These calculated values have been blurred a little, so none is exact.

Density functional theory with approximate DFT-HSE06 puts the E_bind (neutral pair from neutral constituents, > 0 is attractive) for the Y–Sc complex (Y_Zr–Sc_Hf) in HZO (Pc, #7, an ordered alloy) at 1.38 eV.
If approximate DFT-HSE06 is used for the vacancy–Te complex (v_In–Te_As) in CuAu-I ordered As2GaIn (P-4m2, #115, an ordered alloy) (remark: v_In can rearrange into a lower defect), the resulting E_bind (neutral pair from neutral constituents, > 0 is attractive) is about 1.12 eV.
Within the approximate DFT-HSE06 approximation, the E_bind (neutral pair from neutral constituents, > 0 is attractive) for the Na–Na complex (Na_Zn–Na_Zn) in sphalerite (zinc sulphide) takes the value about 2.06 eV.
Approximate DFT-HSE06 E_bind (neutral pair from neutral constituents, > 0 is attractive) for the vacancy–Be complex (v_Ga–Be_Ga) in monoclinic gallium(III) oxide (remark: Be_Ga–v_Ga(0) can rearrange into a lower defect; Be_Ga–v_Ga can rearrange into a lower defect; v_Ga can rearrange into a lower defect): 0.7 eV.
The E_bind (neutral pair from neutral constituents, > 0 is attractive) for the F–B complex (F_O–B_Si) in hafnon (hafnium silicate), according to approximate DFT-HSE06, is 7.25 eV.
Question: For the Si–Al complex (Si_In–Al_In) in bixbyite indium(III) oxide (Ia-3, #206), what is the E_bind (neutral pair from neutral constituents, > 0 is attractive) in approximate DFT-HSE06? Answer: about 0.4 eV.
The approximate DFT-HSE06 prediction for the E_bind (neutral pair from neutral constituents, > 0 is attractive) of the F–As complex (F_N–As_N) in gallium nitride is about 0.91 eV.
Entry for the Ti–Ga complex (Ti_Si–Ga_Si) in 4H-silicon carbide: approximate DFT-HSE06 E_bind (neutral pair from neutral constituents, > 0 is attractive) = 0.24 eV.
